README: all listed values are machine-learned estimates of what the stated method would give and should not be cited as calculations or measurements. Some random noise has been added.

The segregation energy that ML-r²SCAN assigns to an extra B atom between lattice sites at the interface of La5Si3 on Si (001) (remark: an idealized interface) is about -2.8 eV.
With ML-r²SCAN, the minimum segregation energy (interface minus semiconductor interior, at the most favourable site) for the YPt2 (relaxed from COD 2310882)/Si (110) interface with Se on a host lattice site (remark: an idealized interface) is -2.7 eV.
In ML-r²SCAN, the best-site segregation energy associated with the a-Ta0.7La0.3O2.2/Si (001) interface with substitutional S on the Si site (remark: an idealized interface; a learned potential made the glass) is about -1.3 eV.
The value we adopt for the ML-r²SCAN interface segregation energy (referenced to the dopant inside the semiconductor, negative if the best interface site attracts it) of the Hf_i defect at an interface site in the ZrGe2 (C49)/Si (001) stack (remark: an idealized interface) is -2.1 eV.
For a system consisting of a single vanadium interstitial at the interface of Si (001) with an overlayer of Pd2As (relaxed from COD 9012381) (remark: an idealized interface), the ML-r²SCAN segregation energy (best interface site versus semiconductor bulk, negative values favour pile-up) is about -1.76 eV.
The ML-r²SCAN interfacial segregation energy for one S atom in an interstitial position located at the Si (111)/Re boundary (remark: an idealized interface) is -1.7 eV.
